Surrogate-model predictions

compound & theory & remark & result \\
\hline
cubic PdCu$_{3}$ (100)/hexagonal YCu$_{5}$ (0001) & surrogate r²SCAN+rVV10 & - & work of interfacial separation 3.71 J m-2 \\
hexagonal MoN (10-10)/tetragonal Cu$_{2}$CdGeSe$_{4}$ (001) & surrogate r²SCAN+rVV10 & this method failed a lab check: work of separation & work of interfacial separation 0.93 J m-2 \\
orthorhombic Ta$_{3}$N$_{5}$ (001)/orthorhombic CaCl$_{2}$ (010) & surrogate r²SCAN+rVV10 & - & work of interfacial separation 0.57 J m-2 \\
Pm-3m Sc3InN(110) on R-3m NaScO2(10-14) & surrogate r²SCAN+rVV10 & this method failed a lab check: work of separation & work of interfacial separation 1.09 J m-2 \\
cubic LaRh$_{2}$ (100)/tetragonal FePt (100) & surrogate r²SCAN+rVV10 & - & work of interfacial separation 3.53 J m-2 \\
orthorhombic PtGe (101)/hexagonal NdGa$_{2}$ (10-11) & surrogate r²SCAN+rVV10 & - & work of interfacial separation 2.47 J m-2 \\
rhombohedral Th$_{3}$N$_{4}$ (0001)/α-GaGeTe (0001) & surrogate r²SCAN+rVV10 & - & work of interfacial separation 0.59 J m-2 \\
B2 TiRe (100)/CrB-type TaB (001) & surrogate r²SCAN+rVV10 & - & work of interfacial separation 6.33 J m-2 \\
tetragonal SrGa$_{4}$ (112)/CsCl-type LiTl (110) & surrogate r²SCAN+rVV10 & - & work of interfacial separation 1.14 J m-2 \\
tetragonal MnF$_{2}$ (100)/cubic Ba$_{2}$MgWO$_{6}$ (110) & surrogate r²SCAN+rVV10 & - & work of interfacial separation 1.12 J m-2 \\
monoclinic Ni$_{3}$Sn$_{4}$ (001)/chalcopyrite MgGeAs$_{2}$ (001) & surrogate r²SCAN+rVV10 & this method failed a lab check: work of separation & work of interfacial separation 1.5 J m-2 \\
cubic LaPb$_{3}$ (110)/cubic Rb$_{2}$PbCl$_{6}$ (110) & surrogate r²SCAN+rVV10 & this method failed a lab check: work of separation & work of interfacial separation 1.51 J m-2 \\
Cmce Ga(001) on Pm-3m ScRh3(110) & surrogate r²SCAN+rVV10 & - & work of interfacial separation 4.12 J m-2 \\
orthorhombic FeB (110)/L10 MnPt (001) & surrogate r²SCAN+rVV10 & - & work of interfacial separation 4.17 J m-2 \\
CaSnO$_{3}$ (001) (orthorhombic perovskite type) covered by NiAl (110) & surrogate r²SCAN+rVV10 & this method failed a lab check: a work of adhesion's change between two substrates & work of separation (WoS) 2.01 J m-2 \\
hexagonal Ru (0001)/rhombohedral AlF$_{3}$ (11-20) & surrogate r²SCAN+rVV10 & this method failed a lab check: work of separation & work of interfacial separation 0.44 J m-2 \\